Surrogate-model predictions

According to ML-predicted HSE06, the 1NN complex of Ge on the Zn sublattice with an extra Li atom between lattice sites in wurtzite ZnO (P63mc) (remark: shallow levels aren't counted) has an energy of the +3/+1 transition above the valence band top of 1.89 eV.
According to estimated HSE06, the F_i defect immediately neighbouring As on the C sublattice in diamond has a Fermi-level-dependent binding energy at mid-gap of 0.89 eV.